ML-r2SCAN+rVV10 with HSE06 band edges predicts that tetragonal InGaSb2(100) [zincblende (110)] deposited on trigonal SrSb2O6(11-20), coincidence cell 2 has a valence band discontinuity ΔEv (positive if higher in InGaSb2) of 3.85 eV. ML-r2SCAN+rVV10 with HSE06 band edges gives B1 MgO(100) deposited on cubic ZrOS(110) a valence band discontinuity ΔEv (positive if higher in MgO) of -0.69 eV. ML-r2SCAN+rVV10 with HSE06 band edges predicts that rhombohedral MgPdF6(01-12) deposited on rhombohedral Al2O3(01-12), coincidence cell 2 has a valence band discontinuity ΔEv (positive if higher in MgPdF6) of -1.16 eV. ML-r2SCAN+rVV10 with HSE06 band edges gives Fm-3m MgO(100) on P42/mnm FeF2(101) a valence band discontinuity ΔEv (positive if higher in MgO) of -1.84 eV.